{"formula": "SrIrPdSb₂", "sg": "P4/nmm, no. 129", "xc": "ML-DFT (r2SCAN)", "free-carrier plasma energy without interband screening [eV]": 4.37}
{"formula": "La₂Ga₃Sb", "sg": "P-6m2, no. 187", "xc": "ML-DFT (r2SCAN)", "free-carrier plasma energy without interband screening [eV]": 2.32}
{"formula": "Sc2Pt2Ge", "sg": "C2/c", "xc": "ML-DFT (r2SCAN)", "free-carrier plasma energy without interband screening [eV]": 2.70}
{"formula": "Hf₄Ni₇Sn₆", "sg": "Im-3m, no. 229", "xc": "ML-DFT (r2SCAN)", "free-carrier plasma energy without interband screening [eV]": 2.34}
{"formula": "AuHf₄S₈", "sg": "F-43m, no. 216", "xc": "ML-DFT (r2SCAN)", "free-carrier plasma energy without interband screening [eV]": 2.32}
{"formula": "SbN₂Se₂", "sg": "C2/m, no. 12", "xc": "ML-r2SCAN+rVV10", "free-carrier plasma energy without interband screening [eV]": 2.41}
{"formula": "La₂Bi₂O₇", "sg": "Fd-3m, no. 227", "xc": "ML-DFT (r2SCAN)", "free-carrier plasma energy without interband screening [eV]": 1.57}
{"formula": "Zn₈Ga₃₂Ni₃₅Pd₅", "sg": "P6₃mc, no. 186", "xc": "ML-DFT (r2SCAN)", "free-carrier plasma energy without interband screening [eV]": 3.78}
{"formula": "Sr₈In₉Sb₈Pd₃", "sg": "P4mm, no. 99", "xc": "ML-DFT (r2SCAN)", "free-carrier plasma energy without interband screening [eV]": 2.83}
{"formula": "MgZnGe14", "sg": "Cmmm", "xc": "ML-DFT (r2SCAN)", "free-carrier plasma energy without interband screening [eV]": 2.39}
{"formula": "Y2ScZn14Ni6", "sg": "P4/mmm", "xc": "ML-DFT (r2SCAN)", "free-carrier plasma energy without interband screening [eV]": 4.12}
{"formula": "YCuAgPt₂", "sg": "I-4m2, no. 119", "xc": "ML-DFT (r2SCAN)", "free-carrier plasma energy without interband screening [eV]": 4.76}
{"formula": "Sr₂CuZn₄Bi₃", "sg": "I-43d, no. 220", "xc": "ML-DFT (r2SCAN)", "free-carrier plasma energy without interband screening [eV]": 2.66}
{"formula": "Ti₃AuN", "sg": "Pm-3m, no. 221", "xc": "ML-DFT (r2SCAN)", "free-carrier plasma energy without interband screening [eV]": 3.00}
{"formula": "Ca₄La₃GeTe₄Pt₇", "sg": "Immm, no. 71", "xc": "ML-DFT (r2SCAN)", "free-carrier plasma energy without interband screening [eV]": 2.58}
{"formula": "Ti8CoPd3", "sg": "P4/mmm", "xc": "ML-DFT (r2SCAN)", "free-carrier plasma energy without interband screening [eV]": 3.86}
{"formula": "TiMnN₂", "sg": "P4/mmm, no. 123", "xc": "ML-DFT (r2SCAN)", "free-carrier plasma energy without interband screening [eV]": 4.64}
{"formula": "Pd₂Cu", "sg": "I4/mcm, no. 140", "xc": "ML-DFT (r2SCAN)", "free-carrier plasma energy without interband screening [eV]": 5.64}
{"formula": "ScPd2Ag5", "sg": "I4/mmm", "xc": "ML-DFT (r2SCAN)", "free-carrier plasma energy without interband screening [eV]": 4.64}
{"formula": "Sc2Ni12Ge7", "sg": "P-6", "xc": "ML-DFT (r2SCAN)", "free-carrier plasma energy without interband screening [eV]": 2.41}
{"formula": "Y₁₁Mg₉Zn₄", "sg": "Cmmm, no. 65", "xc": "ML-DFT (r2SCAN)", "free-carrier plasma energy without interband screening [eV]": 2.28}
{"formula": "Ni12Sn3Ag", "sg": "Pmmm", "xc": "ML-DFT (r2SCAN)", "free-carrier plasma energy without interband screening [eV]": 2.77}
{"formula": "MgCo₃Ga₂", "sg": "P4/mmm, no. 123", "xc": "ML-DFT (r2SCAN)", "free-carrier plasma energy without interband screening [eV]": 3.66}
{"formula": "Ag₃Ga₈Al₂", "sg": "C2/m, no. 12", "xc": "ML-DFT (r2SCAN)", "free-carrier plasma energy without interband screening [eV]": 5.76}